Estimated by a model fitted to DFT

At the ML-predicted r2SCAN+rVV10 level, BaWO4 (001) [I41/a] grown on MgAl2Se4 (0001) [R-3m] shows a work of separation of 0.2 J/m². At the ML-predicted r2SCAN+rVV10 level, YbIn (100) [Pm-3m] grown on Cu2HgSiS4 (010) [Pmn21] (remark: this method failed a lab check: work of separation) shows a work of separation of 1.7 J/m². According to ML-predicted r2SCAN+rVV10, Pnma SrSnO3(001) on Pbam Bi2Al4O9(010) has a work of separation of 0.6 J/m². At the ML-predicted r2SCAN+rVV10 level, SiC2N4 (111) [Pn-3m] grown on PbBr2 (001) [Pnma] shows a work of separation of 0.7 J/m². According to ML-predicted r2SCAN+rVV10, NbC (100) [Fm-3m] grown on Ti3SiC2 (10-12) [P63/mmc] has a work of separation of 3 J/m². At the ML-predicted r2SCAN+rVV10 level, MnPt (110) [P4/mmm] grown on Bi2O2Te (101) [I4/mmm] (remark: this method failed a lab check: work of separation) shows a work of separation of 1.4 J/m². At the ML-predicted r2SCAN+rVV10 level, ThO2 (111) [Fm-3m] grown on ScAlN2 (010) [Pmc21] [wurtzite (10-10)] shows a work of separation of 1.2 J/m². According to ML-predicted r2SCAN+rVV10, Ta5B6 (010) [Cmmm] grown on PtIn2 (111) [Fm-3m] has a work of separation of 2.8 J/m². At the ML-predicted r2SCAN+rVV10 level, P-1 HfZrO4(001) [baddeleyite (001)] on Fm-3m CaO(100) shows a work of separation of 1.3 J/m². At the ML-predicted r2SCAN+rVV10 level, Cu2ZnSnS4 (001) [I-4] grown on SrO2 (001) [I4/mmm] shows a work of separation of 0.5 J/m². According to ML-predicted r2SCAN+rVV10, BaNb4O6 (001) [P4/mmm] grown on GeTe (11-20) [R3m] (remark: this method failed a lab check: work of separation) has a work of separation of 0.9 J/m². At the ML-predicted r2SCAN+rVV10 level, I4/mcm Mo5Si3(100) on Fm-3m TiC(100) shows a work of separation of 3 J/m².